Estimates, from a fitted model

# ML-estimated bandgap [electron volts]; ML-estimated coefficient of thermal expansion [ppm/K]
Cs2Li2O5Te, 4.12 25.2
LiSe2Tb, 2.58 17.8
Li3Sb2Sm, 0.51 18.7
F2, 6.13 44.1
SnHf0.69Ti0.31Se3, 0.81 11.6
BrMgSe, 2.80 20.4
MgGeS2.85O0.15, 3.19 10.9
C2O3Sn, 3.54 21.7
Cd4In5KSe12, 1.70 10.8
O8SnTa2Zn2, 3.56 5.8
As2CuO6 (No. 162), 2.63 8.6
O18Pd2Ru3V4, 0.83 6.6
Zn0.12Sr2.88SeTe2, 3.27 15.3
AsRb3Se3, 2.28 31.4
Ag6BrPSe5, 1.51 19.3
Zn3Cr0.25Mo0.75N4, 2.22 7.3
K2Cu3.6Tl0.4S3, 1.60 26.2
CaFeBO4, 2.39 8.4
GeRbSe4Y, 2.23 19.0
B25Mg2, 1.33 5.9
Ag2Ge2S8Zn3, 2.60 7.9
Lu2MgO9Ta2, 4.52 7.7
Gd0.46Y0.54VO4, 3.63 4.8
Li1.6Ag0.4Eu1.45Ta3O10, 2.23 8.5
BLa3O3P2, 1.47 10.6
Na2O7Sn2Zr, 4.13 11.5
In0.24Al0.76As, 2.11 4.9
CuBi0.94Sb0.06SCl2, 1.30 16.3
AsNa3Se4, 2.06 33.2
NiS7Sc4, 1.27 10.8
Cu3HSn2O6, 2.00 8.1
LiS2Y, 3.60 17.0